Machine-learning estimates, not calculations

Within surrogate HSE06, the +1 state of vacancy-assisted Y on Si sites (with V_Si) in 4H-SiC is found to have a long-range migration barrier of 6.24 eV.